Machine-learning estimates, not calculations

compound  theory  remark  work of separation W_sep [J/m^2]
film of TaC(100) [Fm3̄m] on SiTe₂(101̄0) [P3̄m1]  ML-estimated r²SCAN+rVV10  -  0.8
film of YPt₂(110) [Fd3̄m] on Cs₂O(0001) [R3̄m]  ML-estimated r²SCAN+rVV10  this method failed a lab check: work of separation  0.5
I4/mmm Pa(101) on P6/mmm La10Si8O3(10-10)  ML-estimated r²SCAN+rVV10  -  2.6
film of CuAl₂(110) [I4/mcm] on NbPd₃(112) [I4/mmm]  ML-estimated r²SCAN+rVV10  -  3.7
film of Y₂C(0001) [R3̄m] on LuNbO₄(110) [C2/c]  ML-estimated r²SCAN+rVV10  this method failed a lab check: work of separation  1.4
film of Bi₄Se₃(0001) [R3̄m] on BaMg₂P₂(0001) [P3̄m1]  ML-estimated r²SCAN+rVV10  this method failed a lab check: work of separation  0.7
film of Ca₂Ta₂O₇(110) [Fd3̄m] on ScTaO₄(110) [P2/c]  ML-estimated r²SCAN+rVV10  -  1.4
film of BaAg₅(101̄0) [P6/mmm] on YGa₂(0001) [P6/mmm]  ML-estimated r²SCAN+rVV10  -  2.2
film of InS(101) [Pnnm] on MgCl₂(0001) [P3̄m1]  ML-estimated r²SCAN+rVV10  -  0.2
film of CaTiO₃(100) [Pnma] on ZnSnF₆(011̄2) [R3̄]  ML-estimated r²SCAN+rVV10  -  1.1
film of LaOBr(001) [P4/nmm] on Ba₃TiS₅(001) [I4/mcm]  ML-estimated r²SCAN+rVV10  -  0.5
film of NbN(101̄0) [P6̄m2] on NaHF₂(011̄2) [R3̄m]  ML-estimated r²SCAN+rVV10  this method failed a lab check: work of separation  0.5
film of Bi₁₂GeO₂₀(100) [I23] on BeS(100) [F4̄3m]  ML-estimated r²SCAN+rVV10  -  1.4
film of CaAg(001) [Cmcm] on HoMg(110) [Pm3̄m]  ML-estimated r²SCAN+rVV10  -  1.6
Fm-3m BaTe(100) on P63mc CdS(11-20)  ML-estimated r²SCAN+rVV10  -  0.8
film of LaSF(001) [P4/nmm] on NaErS₂(101̄4) [R3̄m]  ML-estimated r²SCAN+rVV10  -  1
film of Ni₃S₂(101̄1) [R32] on ZnCr₂O₄(100) [Fd3̄m]  ML-estimated r²SCAN+rVV10  this method failed a lab check: work of separation  1.3
film of ZnAl₂O₄(100) [Fd3̄m] on Ge(100) [Fd3̄m]  ML-estimated r²SCAN+rVV10  -  1.8
R-3m LiCoO2(10-14) on I4/mcm AgAuF4(100)  ML-estimated r²SCAN+rVV10  -  1.1
film of Zr₅Ge₃(101̄0) [P6₃/mcm] on SrZrO₃(001) [Pnma]  ML-estimated r²SCAN+rVV10  this method failed a lab check: work of separation  2.4
film of W(110) [Im3̄m] on NbAu₂(101̄1) [P6/mmm]  ML-estimated r²SCAN+rVV10  -  4.9
film of Ti₃Se₄(101̄0) [P6₃/m] on Mo₂C(010) [Pbcn]  ML-estimated r²SCAN+rVV10  -  2.5
film of Pd₄Se(100) [P4̄2₁c] on Hf₂S(0001) [P6₃/mmc]  ML-estimated r²SCAN+rVV10  -  5
Fm-3m ThN(100) on Fm-3m Pb(100)  ML-estimated r²SCAN+rVV10  -  1.5
film of Cu₃Au(111) on CeO₂(111)  ML-estimated r²SCAN+rVV10  this method failed a lab check: a work of adhesion's change between two substrates  1.1
film of WN(0001) [P6̄m2] on BaMg₂As₂(0001) [P3̄m1]  ML-estimated r²SCAN+rVV10  this method failed a lab check: work of separation  2.2
film of Sn(100) [I4₁/amd] on Y₂O₃(110) [Ia3̄]  ML-estimated r²SCAN+rVV10  this method failed a lab check: work of separation  0.8
film of BaI₂(100) [Pnma] on ZrO₂(110) [Pca2₁]  ML-estimated r²SCAN+rVV10  -  0.5
Pm-3m ErMg(100) on Fd-3m HfMo2(100)  ML-estimated r²SCAN+rVV10  -  4.1
film of Ga(111) [Cmce] on Te₂O₅(101̄) [P2₁]  ML-estimated r²SCAN+rVV10  this method failed a lab check: work of separation  2
Pm-3m Cu3Au(100) on P-6m2 WC(10-11)  ML-estimated r²SCAN+rVV10  -  3.7
film of V₈N(100) [P4₂/mnm] on Nb₂Se₃(101̄) [P2₁/m]  ML-estimated r²SCAN+rVV10  -  2.8